ML-r2SCAN+U predicts that the (1-10) surface of Rb2La2IrAuO8 (P-1) has an ionisation energy of 3.85 eV.

ML-r2SCAN meta-GGA gives the (20-1) surface of C8H3NOS2 (P21/c) an ionisation energy of 5.39 eV.

ML-r2SCAN+rVV10 predicts that a CrSBr(0001) slab (P-3m1, trigonal) has an ionisation energy of 6.06 eV.

ML-r2SCAN meta-GGA predicts that a Cs2ZnSnTe4(110) slab (I-42m, tetragonal) has an ionisation energy of 3.12 eV.